Values estimated by a neural network for possibly hypothetical materials (not calculations):

[ML-r2SCAN with hybrid band edges] In₂AsP–Ta₀.₇Lu₀.₃O₂.₂ interface (remark: a learned potential made the glass; this method failed a lab check): electron tunneling barrier = 2.50 eV
[ML-r2SCAN with hybrid band edges] amorphous Zr0.8Hf0.2O1.71N0.19 on GaN (remark: a learned potential made the glass; this method failed a lab check): electron tunneling barrier = 1.11 eV
[ML-r2SCAN with hybrid band edges] GaN–DyTmO₃ interface (remark: a learned potential made the glass; this method failed a lab check; 4f levels left out): electron tunneling barrier = 1.31 eV
[ML-r2SCAN with hybrid band edges] 4H-SiC–BaMgO₂ interface (remark: a learned potential made the glass; this method failed a lab check): electron tunneling barrier = -0.02 eV
[ML-r2SCAN with hybrid band edges] Ge–Be₂Y₂O₅ interface (remark: a learned potential made the glass; this method failed a lab check): electron tunneling barrier = 3.12 eV
[ML-r2SCAN with hybrid band edges] InAs–Si₀.₇Y₀.₃O₁.₅₉N₀.₁₈ interface (remark: a learned potential made the glass; this method failed a lab check): electron tunneling barrier = 4.23 eV
[ML-r2SCAN with hybrid band edges] GaP–Al₀.₅B₀.₅O₀.₆N₀.₆ interface (remark: a learned potential made the glass; this method failed a lab check): electron tunneling barrier = 2.21 eV
[ML-r2SCAN with hybrid band edges] Si–Al₂Sr₂O₅ interface (remark: a learned potential made the glass; this method failed a lab check): electron tunneling barrier = 1.58 eV
[ML-r2SCAN with hybrid band edges] 1L-WSe₂–Al₀.₈Ge₀.₂O₀.₉₇N₀.₄₂ interface (remark: a learned potential made the glass; this method failed a lab check): electron tunneling barrier = 0.72 eV
[ML-r2SCAN with hybrid band edges] 4H-SiC–Zr₀.₆Sn₀.₄O₂ interface (remark: a learned potential made the glass; this method failed a lab check): electron tunneling barrier = -0.54 eV
[ML-r2SCAN with hybrid band edges] GaN–Er₂Zr₂O₇ interface (remark: a learned potential made the glass; this method failed a lab check; 4f levels left out): electron tunneling barrier = 1.47 eV
[ML-r2SCAN with hybrid band edges] InGaAs₂–Tm₀.₇B₀.₃O₀.₉₁N₀.₃₉ interface (remark: a learned potential made the glass; this method failed a lab check; 4f levels left out): electron tunneling barrier = 2.68 eV
[ML-r2SCAN with hybrid band edges] 4H-SiC–Lu₀.₉Mg₀.₁O₁.₄₅ interface (remark: a learned potential made the glass; this method failed a lab check): electron tunneling barrier = -0.03 eV
[ML-r2SCAN with hybrid band edges] 1L-MoS₂–Pr₀.₇Al₀.₃O₁.₅ interface (remark: a learned potential made the glass; this method failed a lab check; 4f levels left out): electron tunneling barrier = 3.54 eV
[ML-r2SCAN with hybrid band edges] 4H-SiC–Nb₀.₆Al₀.₄O₂.₁ interface (remark: a learned potential made the glass; this method failed a lab check): electron tunneling barrier = -0.02 eV
[ML-r2SCAN with hybrid band edges] amorphous Al0.9Si0.1O1.33N0.15 on InP (remark: a learned potential made the glass; this method failed a lab check): electron tunneling barrier = 2.90 eV
[ML-r2SCAN with hybrid band edges] InP–La₂Si₂O₇ interface (remark: a learned potential made the glass; this method failed a lab check): electron tunneling barrier = 3.34 eV
[ML-r2SCAN with hybrid band edges] 4H-SiC–Ca₀.₇Ga₀.₃O₁.₁₅ interface (remark: a learned potential made the glass; this method failed a lab check): electron tunneling barrier = -0.55 eV
[ML-r2SCAN with hybrid band edges] Si–Si₀.₇P₀.₃O₂.₁₅ interface (remark: a learned potential made the glass; this method failed a lab check): electron tunneling barrier = 3.33 eV
[ML-r2SCAN with hybrid band edges] amorphous Y2O3 on Ge (remark: a learned potential made the glass; this method failed a lab check): electron tunneling barrier = 2.40 eV
[ML-r2SCAN with hybrid band edges] GaN–Zn₀.₆Nb₀.₄O₁.₁₆N₀.₂₉ interface (remark: a learned potential made the glass; this method failed a lab check): electron tunneling barrier = 0.66 eV
[ML-r2SCAN with hybrid band edges] In₂AsP–Si₀.₅Sm₀.₅O₁.₂₇N₀.₃₂ interface (remark: a learned potential made the glass; this method failed a lab check; 4f levels left out): electron tunneling barrier = 3.25 eV
[ML-r2SCAN with hybrid band edges] amorphous Al0.7Zr0.3O1N0.43 on monolayer WS2 (remark: a learned potential made the glass; this method failed a lab check): electron tunneling barrier = 1.45 eV
[ML-r2SCAN with hybrid band edges] 4H-SiC–Ti₀.₇Ga₀.₃O₁.₈₅ interface (remark: a learned potential made the glass; this method failed a lab check): electron tunneling barrier = -0.16 eV